ML-BEEF-vdW, on RPBE's structures gives the (110) face of ScGa (#221) a H adsorption energy (BEEF-vdW) of -0.60 eV.
ML-r2SCAN gives Pt2Ge on CdZnTe2(001) an energy per unit interface area of 0.68 J m⁻².
ML-r2SCAN predicts that the (102) surface of Y2GaB3 (Pmma) has an electron work function of 3.30 eV.
ML-r²SCAN+rVV10 with HSE06 band edges predicts that SrMg₂Sb₂(101̄1) [P3̄m1] on a GeTe(111) [Fm3̄m] substrate has a valence-band edge of SrMg₂Sb₂ above that of GeTe of -0.27 eV.
ML-r²SCAN+rVV10 gives a-Si₀.₆₁Zr₀.₂₂P₀.₁₇Ox (remark: a learned potential made the glass) a volumetric mass density of 2.83 g/cc.
ML-r2SCAN predicts that Zr₁₀Be₂Si₃ (#65) has an enthalpy of formation of -0.49 eV/atom.
ML-r²SCAN with HSE06's shift predicts that a-Si-Y-O-N (cation ratio Si:Y = 81:19, N/(N+O) = 0.22) (remark: a learned potential made the glass; this method failed a lab check) has a predicted Tauc bandgap E_g of 5.33 eV.
ML-HSE06 predicts that Sr on Ag's site in AgMg2InTe4 (I-42m) (remark: further charges may be stable) has a donor level (+/0) above E_v of 2.03 eV.